According to ML-r2SCAN+rVV10 with HSE06 band edges, the yttrium oxyfluoride (0001) (rhombohedral oxyfluoride structure)–thallium (0001) interface has an n-SBH of 2.44 eV. At the ML-r2SCAN+rVV10 with HSE06 band edges level, the lanthanum aluminate (10$\bar{1}$0) (rhombohedral perovskite structure)–antimony (0001) interface shows an n-SBH of 2.23 eV. According to ML-r2SCAN+rVV10 with HSE06 band edges, the barium oxide (110) (rock salt structure)–rhodium (001) interface has an n-SBH of 1.01 eV. According to ML-r2SCAN+rVV10 with HSE06 band edges, Ru(0001) on KBr(110) (rock salt structure) has an n-SBH of 2.08 eV. At the ML-r2SCAN+rVV10 with HSE06 band edges level, Pb(111) on BaSO4(001) (baryte structure) shows an n-SBH of 3.93 eV. According to ML-r2SCAN+rVV10 with HSE06 band edges, the BaO-terminated barium stannate (001) (cubic perovskite structure)–cobalt (0001) interface has an n-SBH of -0.41 eV. At the ML-r2SCAN+rVV10 with HSE06 band edges level, the calcium molybdate (112) (scheelite structure)–vanadium (110) interface shows an n-SBH of 0.60 eV. At the ML-r2SCAN+rVV10 with HSE06 band edges level, the gallium oxide (0001) (corundum structure)–AgMg (110) interface shows an n-SBH of 0.60 eV. At the ML-r2SCAN+rVV10 with HSE06 band edges level, the magnesium fluoride (100) (rutile structure)–palladium (001) interface shows an n-SBH of 3.10 eV. According to ML-r2SCAN+rVV10 with HSE06 band edges, Ag(111) on SnO2(101) (rutile structure) has an n-SBH of -0.10 eV. According to ML-r2SCAN+rVV10 with HSE06 band edges, the lanthanum gallate (120) (orthorhombic perovskite structure)–nickel (111) interface has an n-SBH of 2.49 eV. At the ML-r2SCAN+rVV10 with HSE06 band edges level, the yttrium oxyfluoride (0001) (rhombohedral oxyfluoride structure)–copper (111) interface shows an n-SBH of 3.34 eV. According to ML-r2SCAN+rVV10 with HSE06 band edges, the zirconia (101) (tetragonal zirconia structure)–cadmium (0001) interface has an n-SBH of 1.18 eV. According to ML-r2SCAN+rVV10 with HSE06 band edges, Au(001) on ZnF2(100) (rutile structure) has an n-SBH of 1.15 eV. According to ML-r2SCAN+rVV10 with HSE06 band edges, the tin monoxide (001) (litharge structure)–cobalt (0001) interface has an n-SBH of -0.29 eV. According to ML-r2SCAN+rVV10 with HSE06 band edges, Sn(100) on Na2O(110) (antifluorite structure) has an n-SBH of 0.52 eV. At the ML-r2SCAN+rVV10 with HSE06 band edges level, Bi(0001) on ZnWO4(010) (wolframite structure) shows an n-SBH of 0.69 eV. At the ML-r2SCAN+rVV10 with HSE06 band edges level, the strontium oxide (001) (rock salt structure)–copper (001) interface shows an n-SBH of 2.20 eV. According to ML-r2SCAN+rVV10 with HSE06 band edges, the hafnium oxide (001) (tetragonal zirconia structure)–titanium nitride (001) interface has an n-SBH of 1.25 eV. According to ML-r2SCAN+rVV10 with HSE06 band edges, Pt3Sn(111) on ZrO2(−111) (baddeleyite structure) has an n-SBH of 2.02 eV. At the ML-r2SCAN+rVV10 with HSE06 band edges level, the tantalum pentoxide (111) (B-type pentoxide structure)–antimony (0001) interface shows an n-SBH of 1.26 eV. At the ML-r2SCAN+rVV10 with HSE06 band edges level, Ti(0001) on CaTiO3(100) (orthorhombic perovskite structure) shows an n-SBH of -0.01 eV. According to ML-r2SCAN+rVV10 with HSE06 band edges, the hafnium oxide (101) (tetragonal zirconia structure)–palladium (001) interface has an n-SBH of 2.96 eV. At the ML-r2SCAN+rVV10 with HSE06 band edges level, the TiO2-terminated barium titanate (001) (cubic perovskite structure)–antimony (0001) interface shows an n-SBH of 0.55 eV.